Estimated by a model fitted to DFT

| crystal | symmetry | system | theory | remark | result |
|---|---|---|---|---|---|
| rutile SnO2 | P42/mnm | Ba on the Sn site paired with Si replacing a Sn atom | ML-predicted HSE06 | shallow levels aren't counted | 0/-1 level relative to the VBM 1.27 eV |
| ZrSiO4 | I41/amd | In-on-Zr substitution immediately neighbouring a single Mn atom replacing Zr | estimated HSE06 | shallow levels aren't counted | E(-1/-2) − E_VBM 2.87 eV |
| β-Si3N4 | - | P on Si's site next to interstitial Be | ML-predicted HSE06 | shallow levels aren't counted | +3/+1 thermodynamic level (from VBM) 1.76 eV |
| SiGe, ordered as zinc blende (the real alloy is random) | - | Be on Ge's site next to Ga on Si's site | estimated HSE06 | shallow levels aren't counted | location of ε(-1/-2) above the valence band edge 0.21 eV |